| Formula | Symmetry | Theory | ΔH_f [eV atom⁻¹] |
|---|---|---|---|
| ZrTi2O6 | Pbcn | ML-r2SCAN+U | -3.48 |
| Rb3S2 | R-3m | ML-DFT (PBEsol) | -0.97 |